Machine-learning estimates, not calculations

[estimated HSE06] rutile SnO2 (P42/mnm), S_O-Te_O complex: charge-conserving binding energy for S_O(+2) + Te_O(+2) → S_O–Te_O(+4) = 0.63 eV
[ML-predicted HSE06] germanium, first-neighbour pair formed by one C atom in place of a host Ge atom and the Y_Ge substitutional defect: energy gain upon C_Ge(0) + Y_Ge(-1) → C_Ge–Y_Ge(-1) = 0.94 eV
[estimated HSE06] polar orthorhombic HfO2, phosphorus in place of one oxygen atom beside an In_Hf substitution: charge-conserving binding energy for In_Hf(-1) + P_O(+3) → In_Hf–P_O(+2) = 1.2 eV
[ML-estimated HSE06] SiGe, ordered as zinc blende (the real alloy is random), Be_Si-Si_i complex: neutral binding energy = 3.01 eV
[estimated HSE06] h-BN (P63/mmc), B atom occupying a N site paired with substitutional Sb on the B sublattice: binding energy (positive if they attract) (Fermi level at mid-gap) = 3.94 eV
[surrogate HSE06] zinc-blende GaAs (F-43m), Cu on Ga's site next to Na on Ga's site (remark: shallow levels aren't counted): 0/-1 thermodynamic level (from VBM) = 0.22 eV
[ML-HSE06] zircon-type ZrSiO4, Be_Zr substitutional defect next to the O vacancy: reaction energy gain for Be_Zr(0) + v_O(+2) → Be_Zr–v_O(+2) = 1.78 eV
[ML-HSE06] MgO, Se on O moving with a neighbouring V_O carrying total charge 0, rock-salt: migration barrier = 4.96 eV
[ML-estimated HSE06] diamond cubic Si, Ag_Si-I_Si pair: binding energy evaluated at the valence band's top = 1.39 eV
[estimated HSE06] α-quartz SiO2, Re on Si's site next to interstitial Si: neutral binding energy = 2.47 eV
[surrogate r2SCAN] TiO2 (I41/amd), -4 state of Mn_Ti with a neighbouring V_Ti, anatase: migration barrier = 2.31 eV
[ML-estimated HSE06] monoclinic ZrO2, Ca on Zr's site next to Sb on Zr's site: binding energy (positive if they attract) (Ca_Zr(0) + Sb_Zr(+1) → Ca_Zr–Sb_Zr(+1)) = 0.35 eV